fcc Pd, dilute As impurity | ML-r²SCAN | ΔH_sol (elemental solute reference): -0.95 eV
Y7Mg3Pd11Pt7Au8 (Fddd, #70) | ML-HSE | estimated VBM–CBM gap: 0.00 eV
AlSiLaOxNy glass (Al:Si:La = 58:37:5, O:N = 73:27) | an ML model of a learned potential | density (d): 3.09 g/cm^3
amorphous SiO2/HfO2 with an oxide layer of 75% Cs and 25% Ga | ML-r²SCAN (remark: a learned potential made the glass; this method failed a lab check; the HfO2 is largely crystalline) | threshold voltage shift: -1.750 V
cadmium(0001)/lanthanum aluminate (10−14) stack | ML-r²SCAN+rVV10 with HSE06 band edges | n-type Schottky barrier height: 1.25 eV
lead(001)/barium oxide (001) stack | ML-r²SCAN+rVV10 (remark: this method failed a lab check) | separation work: 0.50 J/m²
La18Zr6Mn3CrSi8 (I-4) | ML-r²SCAN | bulk modulus K: 51.5 GPa
columbite CdNb2O6, point defect v_Cd^×, Cd-rich limit | ML-r²SCAN | defect formation enthalpy ΔHf: 6.68 eV
PtIr2Te6 (C2/m, #12) | ML-r²SCAN+rVV10 | estimated VBM–CBM gap: 0.00 eV
SmBiBe2O5(001) (P21/c, #14) | ML-r²SCAN | surface energy per unit area: 0.85 J/m²
AgScZrS4 (Imma) | ML-r²SCAN | bulk modulus K: 76 GPa
InP4PdRu6 (R-3, #148) | ML-r²SCAN | estimated VBM–CBM gap: 0.00 eV
TiV8(103) (I4/mmm, #139) | ML-r²SCAN | surface energy per unit area: 2.41 J/m²
Zn2Rh5AlC2 (P4/mbm), Al and Zn on each other's sites, charge: 0 | ML-r²SCAN | E_f (close antisite pair): 0.50 eV
Sc9Ti13Al26 (C2/m, #12) | ML-r²SCAN | shear modulus of elasticity: 76 GPa
amorphous Si81Al14Mg5 oxide | ML-r²SCAN (remark: a learned potential made the glass) | formation energy per atom (ΔEf): -2.93 eV/atom